Learned estimates of DFT results for possibly hypothetical materials:

We ran ML-r2SCAN+U on CaCo(PtO₃)₂ in P3̄1c (T = 300 K) and found that its heat-capacity-weighted anharmonic linewidth-to-frequency ratio in percent is 0.97. When Ag2CuAsS4 in I-4 (at 300 K) is calculated with ML-r2SCAN meta-GGA, the heat-capacity-weighted anharmonic linewidth-to-frequency ratio in percent is 7.34. When Pd₂MoO₅ in C2/m (T = 300 K) is calculated with ML-r2SCAN meta-GGA, the heat-capacity-weighted anharmonic linewidth-to-frequency ratio in percent is 2.29. When MgCd₂BeS₄ in Pc (T = 300 K) is calculated with ML-r2SCAN meta-GGA, the heat-capacity-weighted anharmonic linewidth-to-frequency ratio in percent is 1.30. We ran ML-r2SCAN meta-GGA on NaAlMo₂O₈ in R3̄ (T = 300 K) and found that its heat-capacity-weighted anharmonic linewidth-to-frequency ratio in percent is 5.44. We ran ML-r2SCAN meta-GGA on C15H14BrNO3 in P-1 (at 300 K) and found that its heat-capacity-weighted anharmonic linewidth-to-frequency ratio in percent is 4.50. We ran ML-r2SCAN+rVV10 on ZnMnIn₄Te₈ in Cm (T = 300 K) and found that its heat-capacity-weighted anharmonic linewidth-to-frequency ratio in percent is 1.46. When Cs₂Pd(SeO₄)₂ in P1̄ (T = 300 K) is calculated with ML-r2SCAN meta-GGA, the heat-capacity-weighted anharmonic linewidth-to-frequency ratio in percent is 6.25.